Estimates, from a fitted model

compound | ML-estimated highest Raman-active frequency [meV]
Hf(MoS4)2 = 65.4
Al0.93N0.2B1.8 = 136
NiFe1.52Al0.48O4 = 88.2
YAl3Bi4O12 = 99.3
SrCS3 = 143
Na2BeB4H16 = 312
K13.86Cs0.14Al4O13 = 86.8
CsIrNO = 126
VBTe0.2O2.8 = 154
Ag4Bi3SbSe3S5 = 34.6
Te0.0485Pt0.9215S2 = 44.2
ordered ZnPSe2.5S0.5 = 64.9
Sc2.9Ga0.1SiTe2 = 42.1
ordered Ta1.5Nb0.5S3 = 54.0
In1.9Fe0.1O3 = 80.7
PtC2O6 = 193
La2SmBrO4 = 68.4
NdAl3Fe4O12 = 96.6
Cs2ReBr4O2 = 102
KFeSb = 31.5
Cs2NaCa(CN)6 = 254
Cs4CoBr6 = 21.8
Ce2MnZnO6 = 79.7
PbGd2NiO5 (space group Immm) = 87.9
K4GaSbO6 = 87.6
SrWHg3As2O12 = 120
LaFeSe3 = 30.3
CaAlFeO4 = 101
IF = 51.5
RbSmPdO3 = 73.6
LiAlC2N4 (space group Pbcn, orthorhombic) = 277
CsCd0.7Ca0.3F3 = 56.2